ML-r²SCAN shifted to the HSE06 gap predicts that CaY2O4 [Pna2_1] has a Abbe number of 44.3.
ML-r²SCAN shifted to the HSE06 gap predicts that CsLi2(SH)3 [P2_1/m] has a Abbe number of 29.0.
ML-r²SCAN shifted to the HSE06 gap gives NaMgAsO4 [I-4] a Abbe number of 56.5.
ML-r²SCAN+rVV10 shifted to the HSE06 gap gives KH2SCl [Pmma] a Abbe number of 38.1.
ML-r²SCAN+U shifted to the HSE06 gap predicts that CuNiO2Cl [Pna2_1] has a Abbe number of 5.81.
ML-r²SCAN shifted to the HSE06 gap + SOC gives AcIClH [R3m] a Abbe number of 24.4.
ML-r²SCAN shifted to the HSE06 gap predicts that Sr3P6O6N8 [P-3] has a Abbe number of 54.9.
ML-r²SCAN shifted to the HSE06 gap gives K3LiP2S7 [C222_1] a Abbe number of 20.0.
ML-r²SCAN+rVV10 shifted to the HSE06 gap predicts that C4H10CoN2O5 [P-1] has a Abbe number of 55.3.
ML-r²SCAN shifted to the HSE06 gap predicts that Ba2Ta6O15(MoO3)2 [C2/m] has a Abbe number of 13.2.
ML-r²SCAN+rVV10 shifted to the HSE06 gap gives Cs2BeSiS4 [I-4] a Abbe number of 26.9.
ML-r²SCAN shifted to the HSE06 gap gives Ba2VN3 [R-3c] a Abbe number of 8.6.
ML-r²SCAN+U shifted to the HSE06 gap gives orthorhombic K2Co2(SO4)3 a Abbe number of 66.
ML-r²SCAN+rVV10 shifted to the HSE06 gap predicts that KTlCuBr3 [P21/m] has a Abbe number of 19.1.
ML-r²SCAN shifted to the HSE06 gap predicts that La3Th3PaO13 [R-3] has a Abbe number of 41.2.
ML-r²SCAN+rVV10 shifted to the HSE06 gap predicts that InCsHgCl6 [P312] has a Abbe number of 31.8.
ML-r²SCAN shifted to the HSE06 gap gives Cs4K2Ca9Mg2Si2O18 [P21] a Abbe number of 45.7.
ML-r²SCAN+rVV10 shifted to the HSE06 gap predicts that CsBiMgBr6 [P312] has a Abbe number of 16.6.
ML-r²SCAN shifted to the HSE06 gap predicts that rubidium hexafluoroarsenate(V) [R-3] has a Abbe number of 107.
ML-r²SCAN+rVV10 shifted to the HSE06 gap gives O10H8Br4N2Pt [Pc] a Abbe number of 17.9.
ML-r²SCAN+rVV10 shifted to the HSE06 gap predicts that C23H40Ru2O5 [P1] has a Abbe number of 32.7.
ML-r²SCAN+rVV10 shifted to the HSE06 gap gives ZnC2O4·4H2O [P3_121] a Abbe number of 67.
ML-r²SCAN shifted to the HSE06 gap gives BaAc2ZnS5 [I4/mcm] a Abbe number of 15.7.
ML-r²SCAN shifted to the HSE06 gap predicts that AlGeF5 [Immm] has a Abbe number of 38.5.